# Output of a DFT surrogate (not first-principles results)

formula & space group & system & theory & remark & E(+1/0) - E$_{VBM}$ [eV] \\
\hline
AgSr3GaS5 & P1 & Al on Sr's site & ML-r2SCAN with HSE06 band edges & further charges may be stable & 2.06 \\